At the ML-r2SCAN level, Sc6Ti3Fe2GePt10 (I-4m2) shows a bandwidth of hyperbolic dispersion of 0.00 eV.

At the ML-r2SCAN level, Ga₃PtCu₂ (No. 123) shows a bandwidth of hyperbolic dispersion of 0.00 eV.

At the ML-r2SCAN level, V2RuRh (Amm2) shows a bandwidth of hyperbolic dispersion of 0.00 eV.

According to ML-r2SCAN, Sr₂Ir₃Al₄Sn (No. 115) has a bandwidth of hyperbolic dispersion of 0.00 eV.

At the ML-r2SCAN level, RhGa₂Si₂ (No. 12) shows a bandwidth of hyperbolic dispersion of 0.00 eV.

According to ML-r2SCAN, La₄Si₆PdPt (No. 69) has a bandwidth of hyperbolic dispersion of 0.00 eV.

At the ML-r2SCAN level, HfZr₂Se₃ (No. 71) shows a bandwidth of hyperbolic dispersion of 0.00 eV.

According to ML-r2SCAN, CrCo2InC (P4/mmm) has a bandwidth of hyperbolic dispersion of 0.00 eV.

At the ML-r2SCAN level, Y₄Ga₂Si₅ (No. 10) shows a bandwidth of hyperbolic dispersion of 0.00 eV.

According to ML-r2SCAN, Sc4RhSi8 (Pmm2) has a bandwidth of hyperbolic dispersion of 0.00 eV.

According to ML-r2SCAN, Sr₈Zn₄Ag₃Ge₁₆Au₉ (No. 31) has a bandwidth of hyperbolic dispersion of 0.00 eV.

According to ML-r2SCAN, YSn₂Tl₂ (No. 129) has a bandwidth of hyperbolic dispersion of 0.00 eV.